formula & functional & remark & elastic modulus (E) [GPa] \\
\hline
GeSbSe glass (atomic ratio Ge:Sb:Se = 28:49:23) & ML-r2SCAN+rVV10 & a learned potential made the glass & 34.8 \\
Si$_{24.3}$Te$_{9}$O$_{66.7}$ glass & ML-r2SCAN+rVV10 & a learned potential made the glass & 56 \\
amorphous Al88C12 oxide & ML-r2SCAN+rVV10 & a learned potential made the glass & 155 \\
Al$_{14.7}$Ca$_{11.7}$Nb$_{11.3}$O$_{62.2}$ glass & ML-r2SCAN+rVV10 & a learned potential made the glass & 90 \\
non-crystalline CoYP (atomic ratio Co:Y:P = 62:9:29) & ML-r2SCAN & a learned potential made the glass; the modulus is about 15% above a fully relaxed glass's & 155 \\
Ti$_{19}$Hf$_{14.3}$O$_{66.7}$ glass & ML-r2SCAN+rVV10 & a learned potential made the glass & 134 \\
amorphous Ti58Al36Zr6 & ML-r2SCAN & a learned potential made the glass; the modulus is about 15% above a fully relaxed glass's & 116 \\
non-crystalline CoBaHf (atomic ratio Co:Ba:Hf = 62:19:19) & ML-r2SCAN & a learned potential made the glass; the modulus is about 15% above a fully relaxed glass's & 49.7 \\